Approximate values from a learned model for known or invented materials (not first-principles results)

At the ML-r²SCAN level, tetragonal La4NaO4Te3Tl (I4mm) shows a formation energy of -2.66 eV per atom. At the ML-r²SCAN+U level, triclinic MgN4Na2O12 (P-1) shows an estimated band gap of 4.00 eV. At the ML-r²SCAN level, the orthorhombic Fe3MnNi4 (120) surface (Pmc21) shows a work function of 4.68 eV. At the ML-HSE06 + spin-orbit coupling level, a Si0.5Ge0.5/Si0.84375Ge0.15625 heterostructure on a (001) Si0.25Ge0.75 substrate (remark: this method failed a lab check) shows an electron barrier from the first layer into the second of -0.32 eV.